Compound  Theory  Remark  Conduction band discontinuity ΔE_c (positive if higher in the second layer) [eV]
β-(InxGa1−x)2O3 (x = 0.125)/β-(AlxGa1−x)2O3 (x = 0.625) heterojunction, coherently strained to (001)-oriented β-Al1.5Ga0.5O3  an ML model of a dielectric-dependent hybrid+SOC  this method failed a lab check  1.5
CaTiO3/BaTiO3 on NdGaO3(001)  an ML model of a dielectric-dependent hybrid+SOC  this method failed a lab check  -0.4
β-(InxGa1−x)2O3 (x = 0.125)/β-(AlxGa1−x)2O3 (x = 0.75) heterojunction, coherently strained to (010)-oriented β-Al0.75In0.5Ga0.75O3  an ML model of a dielectric-dependent hybrid+SOC  this method failed a lab check  1.6
LaAlxSc1−xO3 (x = 0.5)/potassium tantalate heterojunction, coherently strained to (001)-oriented SrHfO3  an ML model of a dielectric-dependent hybrid+SOC  this method failed a lab check  -2.5